# Predictions of a model fitted to DFT

Calculations on glassy CoTaB (atomic ratio Co:Ta:B = 74:8:18) with ML-DFT (r2SCAN) (remark: a learned potential made the glass) yield a formation energy of 0.0 eV/atom. Calculations on the (131) surface of SrYAgTe2S (Cmcm) with ML-DFT (r2SCAN) yield a surface energy of 0.5 J/m2.